compound; space group; case; functional; phonon thermal conductivity of the isotopically pure crystal [W/m·K]
Ho₂SiO₅; C2/c; T = 300 K; ML-r2SCAN; 3.2